Surrogate-model predictions

Crystal & Space group & System & Functional & Result \\
\hline
beta-Si3N4 & P63/m & Na on Si's site next to a vacancy of N & ML-estimated HSE06 & binding energy (positive if they attract) (Na_Si(-1) + v_N(+1) → Na_Si–v_N(0)) 3.86 eV \\
zinc-blende InP & - & K_{In}–O_{P} complex & ML-HSE06 & binding energy (positive if they attract) (K_In(0) + O_P(+1) → K_In–O_P(+1)) 1.49 eV \\
cubic BAs & - & N_{As}–N_{As} complex & estimated HSE06 & binding energy (positive if they attract) (N_As(0) + N_As(0) → N_As–N_As(0)) 0.04 eV \\
Si2N2O & Cmc21 & V_{N}–V_{O} complex & ML-HSE06 & binding energy (positive if they attract) (Fermi level at the valence band's top) -1.69 eV \\
zinc-blende Si0.5Ge0.5 & - & Co_{Si}–C_{i} complex, an ordered alloy & ML-HSE06 & binding energy (positive if they attract) (Co_Si(0) + C_i(+1) → Co_Si–C_i(+1)) 0.96 eV \\
β-Ga2O3 & C2/m & Ge on Ga's site next to interstitial Ni & surrogate HSE06 & binding energy (positive if they attract) (Ge_Ga(+1) + Ni_i(0) → Ge_Ga–Ni_i(+1)) 0.1 eV \\
molybdenite (MoS2) & P63/mmc & Cl_{S}–Sr_{Mo} complex & estimated HSE06 & binding energy (positive if they attract) (Fermi level at mid-gap) 1.49 eV \\
hexagonal La2O3 & - & C_{O}–Re_{La} complex & ML-predicted HSE06 & binding energy (positive if they attract) (C_O(-1) + Re_La(+2) → C_O–Re_La(+1)) 2.2 eV \\